{"compound": "TaMgLaCaO6", "space_group": "R3, rhombohedral", "system": "temperature: 300 K", "method": "ML-r²SCAN", "thermal diffusivity due to phonons [mm²/s]": 1.3}
{"compound": "ZnMnBr6", "space_group": "P-31c", "system": "at 300 K", "method": "ML-r2SCAN+U", "thermal diffusivity due to phonons [mm²/s]": 0.8}
{"compound": "Sn2FeBa2O7", "space_group": "P-421m, tetragonal", "system": "temperature: 300 K", "method": "ML-r2SCAN+U", "thermal diffusivity due to phonons [mm²/s]": 0.7}
{"compound": "Ba2Sb2O7", "space_group": "Imma, orthorhombic", "system": "temperature: 300 K", "method": "ML-r²SCAN", "thermal diffusivity due to phonons [mm²/s]": 1.4}